Surrogate-model predictions.

Calculations on ML antimonene/Mg (10-10) with ML-r2SCAN+rVV10 yield an unrelaxed work of separation W_sep of 0.6 J m-2. With ML-r2SCAN, we obtain for the (10-12) surface of Sn2BS (space group P63/mmc) an electron work function of 4.4 eV.